Machine-learning estimates, not calculations

## AlN (aluminum nitride), complex of silicon on the aluminum site and rhenium on the aluminum site (Si_{Al}–Re_{Al})
ML-HSE06 hybrid DFT results
binding energy (positive if they attract) (Re_Al(-1) + Si_Al(+1) + e⁻ → Re_Al–Si_Al(-1)): 1.07 eV

## monoclinic ZrO2 (No. 14), complex of the hydrogen interstitial and silicon on the oxygen site (H_{i}–Si_{O})
ML-HSE06 hybrid DFT results
remark: shallow levels aren't counted
transition level below conduction band (+7/+5): 3.19 eV

## corundum (Al2O3), complex of the cobalt interstitial and carbon on the oxygen site (Co_{i}–C_{O})
ML-predicted HSE06 hybrid DFT results
remark: shallow levels aren't counted
transition level above valence band (+5/+4): 1.22 eV

## monoclinic HfO2 (No. 14), complex of the iron interstitial and lanthanum on the hafnium site (Fe_{i}–La_{Hf})
surrogate HSE06 hybrid DFT results
remark: shallow levels aren't counted
transition level above valence band (-1/-2): 5.56 eV